Estimated by a model fitted to DFT

With ML-predicted r2SCAN+rVV10, we obtain for the cubic ScSe(100)/cubic TiRu(110) interface a work of separation of 2.1 J/m².